Neural-network predictions (not simulated directly).

The (1 1 1) surface plane of TiPtSb (space group F-43m) was studied in ML-r2SCAN, where its E_vac − EF equals 4.44 eV. the SrZr0.75Sn0.25O3/LaGa0.5Sc0.5O3 heterojunction, pseudomorphic on PbSnO3(001) was studied in an ML model of a dielectric-dependent hybrid with spin–orbit coupling (remark: this method failed a lab check), where its ΔEc (LaGa0.5Sc0.5O3 relative to SrZr0.75Sn0.25O3) equals 0.63 eV. Within ML-r2SCAN+rVV10, a bilayer of CaAsTe3 (remark: this method failed a lab check) is found to have a reversible work of separation per unit interface area of 0.301 J m-2. Within ML-r2SCAN, Sc2W3N6 (space group P6_3/mcm) is found to have a K0 of 273 GPa. Ca3Y2BeBi2I2O9 (space group P-1) was studied in ML-r2SCAN (remark: without LO-TO splitting), where its highest optical phonon frequency at Γ equals 847 cm^-1. Within ML-r2SCAN+rVV10 with HSE06 band edges, monolayer GaSe on Ta(111) (remark: this method failed a lab check) is found to have a ΦBn of 1.78 eV. Within an ML model of the study of adsorption in HSE06+D4 (starting from r2SCAN's structures), the (001) surface of YAu2Al3 (space group C2/m) is found to have an energy of adsorption of OH from the D4-corrected HSE06 hybrid functional of -1.70 eV. CsCdBr2Cl (space group P4/mmm) was studied in ML-r2SCAN, where its elastic shear modulus equals 15.8 GPa. TiTa4W4Sn (space group R3m) was studied in ML-r2SCAN, quasi-harmonic to first order, where its r2SCAN-calculated average linear thermal expansivity at T = 300 K equals 5.8 10⁻⁶/K. The (1 0 0) surface plane of Mo3Al (space group Pm-3n) was studied in ML-r2SCAN, where its E_vac − EF equals 4.30 eV. a Hf2Cu/4H-SiC(000-1) Schottky junction was studied in ML-r2SCAN with HSE06 band edges (remark: this method failed a lab check), where its ΦBn equals 1.00 eV. The point defect Rh_Ag in AgAl3Sb2Se2 (space group P-4m2) was studied in ML-r2SCAN with HSE06 band edges (remark: further charges may be stable), where its transition level ε(0/+) measured from the VBM equals 0.43 eV.